Output of a DFT surrogate for possibly hypothetical materials (not simulated directly):

MoB₂S₄ in #194 was studied in ML-DFT (r2SCAN), where its electronic contribution to the dielectric constant from r2SCAN equals 8.4.

Ba₂Mg₆CuZn in #225 was studied in ML-DFT (r2SCAN), where its heat of formation equals -0.03 eV/atom.

Within ML-hybrid DFT (HSE06), Mg5SrS6 in C2/m is found to have a predicted bandgap of 3.73 eV.

Within ML-r2SCAN+rVV10, CuAu(101) on BeO(11−20) (wurtzite structure) (remark: this method failed a lab check) is found to have an interface separation energy of 0.59 J/m2.

Within ML-DFT (r2SCAN), Cu₃Ni₄S₈ in #160 is found to have an incompressibility of 103 GPa.

an Ag(001) coating on La₂SiO₅(1̄01) was studied in ML-r2SCAN+rVV10 (remark: this method failed a lab check), where its interface separation energy equals 0.73 J/m2.

the Sb(011̄2)/α-In₂Se₃ monolayer (tetrahedral In down) junction was studied in ML-r2SCAN+rVV10 with HSE06 band edges (remark: this method failed a lab check), where its φ_Bn equals 0.35 eV.

Within ML-DFT (r2SCAN), ZrTaO4 in I41md is found to have a predicted bandgap of 0.00 eV.

Within ML-r2SCAN+rVV10, InOF in #59 (remark: without LO-TO splitting) is found to have a highest optical phonon frequency at Γ of 634 cm⁻¹.

Cu4ZnAl3O8 in R-3m was studied in ML-r2SCAN+U, where its incompressibility equals 181 GPa.

Within ML-r2SCAN+rVV10, a-Si₀.₄₅B₀.₂₃Ti₀.₂₁La₀.₁₁Ox (remark: a learned potential made the glass) is found to have a mass density of 3.01 g/cc.

an Al₃Sc(111) coating on polar orthorhombic hafnia-type HfO₂(110) was studied in ML-r2SCAN+rVV10 (remark: this method failed a lab check), where its interface separation energy equals 1.59 J/m2.

SrNb2O6 in Pbcn was studied in ML-DFT (r2SCAN), where its shear modulus G equals 49 GPa.

the interface between amorphous Nb₀.₆Ga₀.₄O₂.₁ and MoS₂ monolayer was studied in ML-r2SCAN with hybrid band edges (remark: a learned potential made the glass; this method failed a lab check), where its electron injection barrier equals 0.86 eV.

Within ML-r2SCAN with HSE06 band edges, an iridium-on-magnesium substitution in MgZn₃Se₄ in #215 (remark: further charges may be stable) is found to have a (0/1-) CTL above the VBM of 2.13 eV.

Within ML-DFT (r2SCAN), Ga₂B₄O₉ in #12 is found to have an ε_inf of 3.08.

Within ML-hybrid DFT (HSE06), LiAlF4 in I-4 is found to have a predicted bandgap of 9.83 eV.

Zr2Ga on diamond(001) was studied in ML-r2SCAN with HSE06 band edges (remark: this method failed a lab check), where its φ_Bn equals 3.94 eV.

Cu3Au(111) on ZrO2(210) (polar orthorhombic hafnia structure) was studied in ML-r2SCAN+rVV10 (remark: this method failed a lab check), where its interface separation energy equals 1.05 J/m2.

Within ML-DFT (r2SCAN), FeCo₃Ge₄ in #6 is found to have a ħω_p of 2.27 eV.

The (001) surface of TlSbSeS in #11 was studied in ML-DFT (r2SCAN), where its surface energy σ equals 0.13 J/m2.

Within ML-r2SCAN with HSE06 band edges, CaGe on 3C-SiC(001) (remark: this method failed a lab check) is found to have a φ_Bn of 0.40 eV.

Within ML-RPBE, the (011) surface of NiB3 in Fmmm is found to have a RPBE adsorption energy of CH₃ of 0.22 eV.

The (001) surface of PdAuBi₄ in #14 was studied in ML-r2SCAN+rVV10, where its surface energy σ equals 0.71 J/m2.